ML-r2SCAN with HSE06 band edges gives Br_Se in tetragonal FeGa₂Se₄ (iron gallium selenide) (I-4, No. 82) (in the growth limit that most favours this defect) (remark: further charges may be stable) a defect formation enthalpy with the Fermi energy at midgap of 1.2 eV.
ML-DFT-PBEsol gives LiSr4NiF12 (P21212) an E_form of -3.3 eV/atom.
ML-r2SCAN+rVV10 with HSE06 band edges gives Tl(0001) on an Y₂O₃(110) substrate an electron barrier height of 2.3 eV.
ML-DFT-r2SCAN gives amorphous Ta45Ga23Se32 (remark: a learned potential made the glass) an ε(0) of 18.